WRe6C3N in P6_3mc, no. 186, (10-10) surface plane | ML-r2SCAN | surface energy: 3.4 J/m2
Rb2NaRuF6 in Fm-3m, no. 225 | ML-r2SCAN+U | m_e*: 17 m_0